Machine-learning estimates, not calculations

compound; symmetry; system; functional; remark; result
4H-SiC; -; F_C-F_Si complex; ML-estimated HSE06; shallow levels aren't counted; transition level above valence band (0/-1) 2.66 eV
baddeleyite (ZrO2); -; nearest-neighbor pair of Sr substituting for Zr and a Re_Zr substitution; ML-predicted HSE06; -; binding energy of the 0 complex 1.06 eV
monoclinic HfO2; -; one Cd atom in place of a host Hf atom next to the Co_i defect; surrogate HSE06; -; binding energy associated with Cd_Hf(-2) + Co_i(0) → Cd_Hf–Co_i(-2) 0.53 eV
wurtzite GaN; -; F occupying one N site in the first coordination shell of the La-on-Ga substitution; ML-estimated HSE06; -; defect-pair binding energy for F_N(+2) + La_Ga(0) → F_N–La_Ga(+2) 0.74 eV
Al2O3; C2/m; interstitial Br atoms with charge +3, θ-phase; ML-predicted r2SCAN; -; migration barrier 1.07 eV